A machine-learned model estimated all of the following values to approximate the stated functional; they are not calculations or measurements. Some random noise has been added.

For the segregation energy per atom (most stable interface position minus a position inside the semiconductor) for an extra chromium atom between lattice sites at the Mo2B/Si(100) interface (remark: an idealized interface), the ML-estimated DFT (r2SCAN) value is about -2.68 eV.
For one copper atom in an interstitial position located at the Si(111)/Nb3Ge boundary (remark: an idealized interface), the ML-estimated DFT (r2SCAN) energy of segregation (dopant at the optimal interface site minus dopant in the semiconductor) is -2.0 eV.
Q: What is the ML-estimated DFT (r2SCAN) solute segregation energy (energy with the dopant at its preferred interface site less that with it in the semiconductor) for an extra zinc atom between lattice sites at the plane of contact between YRh5 and Ge(111) (remark: an idealized interface)? A: -2.19 eV.
For the segregation energy (minimum dopant energy over interface sites minus its energy within the semiconductor) of substitutional boron at the buried interface of a-Al0.9Mg0.1O1.45-covered SiGe(100) (remark: an idealized interface; a learned potential made the glass), ML-estimated DFT (r2SCAN) yields -0.6 eV.
What does ML-estimated DFT (r2SCAN) give for the minimum segregation energy (interface minus semiconductor interior, at the most favourable site) of a single cobalt interstitial at the junction of YPt2 (relaxed from COD 2310882) and Si(110) (remark: an idealized interface)? about -1.6 eV.
We report the ML-estimated DFT (r2SCAN) dopant segregation energy for an extra palladium atom between lattice sites sitting between the a-Dy2O3 film and the SiGe(100) surface (remark: an idealized interface; a learned potential made the glass) as about -0.9 eV.
The entry for a substitutional carbon atom in the interfacial region of TiGa3 (relaxed from COD 1533859)/Si(100) (remark: an idealized interface) records the ML-estimated DFT (r2SCAN) dopant segregation energy as -0.12 eV.
According to ML-estimated DFT (r2SCAN), the segregation energy (best interface site versus semiconductor bulk, negative values favour pile-up) for the iron interstitial in the interfacial region of Be/SiGe(100) (remark: an idealized interface) equals -2.6 eV.
Using ML-estimated DFT (r2SCAN), we find that the segregation energy (negative when the best interface site is more stable than a site inside the semiconductor) for the cobalt interstitial placed at the VGe2 (CrSi2 type)-on-SiGe(100) interface (remark: an idealized interface) is -2.3 eV.
